| crystal | symmetry | system | method | result |
|---|---|---|---|---|
| HgCrO4 | C2/c, no. 15 | - | ML-PBEsol | static dielectric constant 10 |
| Th2N2Te | I4/mmm | at 300 K | ML-r²SCAN | isotopically pure lattice thermal conductivity 11 W/(m K) |